Regarding Ca2HoCu3O7, its ML-estimated tensile modulus is 179 GPa.
> what's the room-temperature ML-estimated polycrystalline Young's modulus of Ti$_{6}$Ge$_{7}$Mo$_{4}$N$_{3}$?
440 GPa
Ta3.8Ti4.2O0.02 has a room-temperature ML-estimated Young's modulus of 103 GPa.